Estimates from a network trained on simulations for materials that may not exist:

SiO2/HfO2 (amorphous, oxide dipole layer with Cs/Te = 50/50) | ML-r²SCAN (remark: a learned potential made the glass; this method failed a lab check; the HfO2 is largely crystalline) | shift in threshold voltage -1.50 V
SrSc3Te4 in Cmmm | ML-GGA-PBEsol | bulk modulus B 60 GPa
MgGa9Ag5Se17 in C2, temperature: 300 | ML-r²SCAN+rVV10 | r2SCAN-BTE orientationally averaged lattice thermal conductivity at 300 K in the isotopically pure limit 1.0 W m⁻¹ K⁻¹
Ta2Si3Ir19 in C2/m | ML-r²SCAN, quasi-harmonic to first order | direction-averaged linear expansion coefficient α_L(300 K) computed with the r2SCAN functional 7 ppm/K